Surrogate-model predictions (not first-principles results)

ML-HSE06, on the structure from r2SCAN+U+rVV10 predicts that triclinic Gd₂Mo₄O₁₅ [P1̄, #2] has a high-frequency dielectric constant of 3.8.
ML-DFT-HSE06 gives ScMn2O6 [Cm] a high-frequency dielectric constant of 6.5.
ML-DFT-r2SCAN gives triclinic Sr₂CaNiAs₂O₉ [P1̄, #2] an optical dielectric constant calculated with r2SCAN of 3.4.
ML-DFT-r2SCAN gives orthorhombic ScF₃ [Pnna, #52] a high-frequency dielectric constant of 2.3.
ML-DFT-r2SCAN predicts that Be3WN4 [Pmc21] has an optical dielectric constant calculated with r2SCAN of 5.8.
ML-DFT-HSE06 gives Ca2MoO5 [C2/c] a high-frequency dielectric constant of 4.0.
ML-r2SCAN+U and HSE06 gives CaPa2Mn4Ge2O14 [C2/c] a high-frequency dielectric constant of 3.8.
ML-DFT-r2SCAN predicts that orthorhombic RbCaTiTaO₆ [Cmc2₁, #36] has a high-frequency dielectric constant of 4.3.